Source of all values: a machine-learned model estimating the named method's output, not calculations or measurements. Some random noise has been added.

In this work, the separation energy per unit area (after relaxation, impurity kept on the side that minimizes the energy) for the CuAu(101)/tugarinovite-type MoO2(-101) boundary decorated with 6.5 atoms/nm² of N (remark: this method has passed no lab check, and failed one on pairs that react) at the ML-predicted r2SCAN+rVV10 level is 0.64 J/m².
Method: ML-predicted r2SCAN; property: segregation energy (final minus initial energy as the dopant leaves the semiconductor interior for the best interface site); structure: Cl at an interstitial site placed at the Lu-on-Si(110) interface (remark: an idealized interface); value: -5.0 eV.
The ML-predicted r2SCAN+rVV10 number for the impurity-modified work of separation of Co(0001)/CeO2(111) (fluorite structure) with 11.8 Cl atoms per square nanometre between film and substrate (remark: this method failed a lab check: a work of adhesion's change between two substrates) is 0.7 J/m2.
For a pair of adjacent defects in MoS2 (P63/mmc) comprising one Ni atom in an interstitial position and one Ru atom in place of a host Mo atom (remark: all defects neutral), the defect-defect binding energy at the ML-predicted HSE06 level of theory is 0.6 eV.
Within the ML-predicted HSE06 approximation, the pair stabilization energy (energy saved by combining two neutral defects into a neutral complex) for a complex of an empty Ge lattice site and Al substituting for Si at nearest-neighbour separation in SiGe takes the value 1.2 eV.
The predicted work of separation after relaxation for Pt(111) on IrO2(110) (rutile structure) with 8.8 Cl atoms per square nanometre between them (remark: this method has passed no lab check, and failed one on pairs that react), using ML-predicted r2SCAN+rVV10, is 1.28 J/m2.
The relaxed work of adhesion obtained with ML-predicted r2SCAN+rVV10 for Sc(0001) on CrB-type VB(111) with 0.33 ML of S trapped beneath the film (remark: this method has passed no lab check, and failed one on pairs that react) is 3.5 J/m².
The ML-predicted r2SCAN+rVV10 relaxed separation work for the TiN(001)/fluorite-type CaF2(110) interface with Cl at a dose of 6.0e14 cm^-2 (remark: this method failed a lab check: a work of adhesion's change between two substrates) is 0.53 J/m2.
Property: neutral-state binding energy; system: substitutional Ga on the Si site next to the Al-on-Si substitution in silicon; ML-predicted HSE06 value: 0.5 eV.
In ML-predicted r2SCAN+rVV10, the relaxed adhesion energy (work per area to split the interface, minimized over which surface keeps the impurity) associated with RuAl(110) on ζ-Fe2N-type Mo2C(111) with 7.5 F atoms per square nanometre trapped beneath the film (remark: this method has passed no lab check, and failed one on pairs that react) is 1.62 J/m².
Evaluating the pairwise binding energy for substitutional Bi on the O site directly beside Au at an interstitial site in hafnon, HfSiO4 (remark: all defects neutral) with ML-predicted HSE06 gives 1.5 eV.
ML-predicted HSE06 predicts the defect-defect binding energy for the nearest-neighbour configuration of Cl occupying one O site and an interstitial Mn atom in TiO2 (P42/mnm) (remark: all defects neutral) to be about -0.6 eV.
The entry for a complex of one vacancy and one Bi on adjoining lattice sites in germanium with a single Cu interstitial attached records the ML-predicted HSE06 interstitial detachment energy (cost of moving the added interstitial far from the cluster, all species neutral) as about 3.0 eV.
With the ML-predicted r2SCAN functional, the best-site segregation energy for a single Nb interstitial at the amorphous Sc0.9Al0.1O1.5/Si(001) interface (remark: an idealized interface; a learned potential made the glass) works out to 0.3 eV.
Checked the ML-predicted r2SCAN interface segregation energy (referenced to the dopant inside the semiconductor, negative if the best interface site attracts it) for RhSi (FeSi type) on Si(001) with Al occupying one Si site at the interface (remark: an idealized interface) and got about -1.89 eV.
The entry for interstitial Pd at the junction of CoSi2 (fluorite type) and Si(111) (remark: an idealized interface) records the ML-predicted r2SCAN segregation energy per dopant atom as -0.6 eV.
